Rough figures, taken from calculations and perturbed at random.

System: a substitutional zinc impurity at the gallium site paired with a substitutional selenium impurity at the arsenic site in GaAs (gallium(III) arsenide); functional: approximate HSE06; E_bind for neutral defects (isolated defects minus complex): 1.70 eV.
For F on O's site next to W on Hf's site in HfZrO4 (Pc, an ordered alloy), we find the approximate HSE06 E_bind for neutral defects (isolated defects minus complex) to be 0.86 eV.
Our approximate HSE06 estimate of the E_bind for neutral defects (isolated defects minus complex) for Si on Ga's site next to interstitial H in beta-Ga2O3 (C2/m) is 0.38 eV.
With the approximate HSE06 functional, the E_bind for neutral defects (isolated defects minus complex) for an oxygen monovacancy paired with a substitutional sodium impurity at the strontium site in tetragonal STO (I4/mcm) (remark: sensitive to the host's soft mode; the perfect host can distort, which the reference lacks) works out to 3.4 eV.
Note that the approximate HSE06 E_bind for neutral defects (isolated defects minus complex) for a substitutional niobium impurity at the tungsten site paired with a substitutional carbon impurity at the sulfur site in 2H-tungsten disulphide (P6_3/mmc) is -0.24 eV.
The E_bind for neutral defects (isolated defects minus complex) for Ag on Zn's site next to N on O's site in wurtzite ZnO (P63mc), according to approximate HSE06, is 1.4 eV.
Note that the approximate HSE06 E_bind for neutral defects (isolated defects minus complex) for hydrogen at an interstitial site paired with a substitutional nitrogen impurity at the oxygen site in alpha-quartz silicon dioxide (P3_221) is about 5.8 eV.
Applied to N on O's site next to Si on Al's site in alpha-Al2O3 (R-3c), approximate HSE06 gives the E_bind for neutral defects (isolated defects minus complex) as 6.04 eV.
Question: For oxygen at an interstitial site paired with a substitutional boron impurity at the silicon site in beta-silicon nitride (P6_3/m) (remark: B_Si–O_i(0) can rearrange into a lower defect; B_Si–O_i can rearrange into a lower defect), what is the E_bind for neutral defects (isolated defects minus complex) in approximate HSE06? Answer: about 1.59 eV.
With approximate HSE06, the E_bind for neutral defects (isolated defects minus complex) for a substitutional tin impurity at the indium site paired with a substitutional silicon impurity at the indium site in CuAu-I ordered InGaAs2 (modeled as an ordered alloy) is about -0.51 eV.
Density functional theory with approximate HSE06 puts the E_bind for neutral defects (isolated defects minus complex) for interstitial C next to interstitial H in diamond cubic Si (Fd-3m) at 2.98 eV.
Applied to C on Si's site next to Zr on Si's site in α-quartz SiO2 (P3221), approximate HSE06 gives the E_bind for neutral defects (isolated defects minus complex) as 0.60 eV.
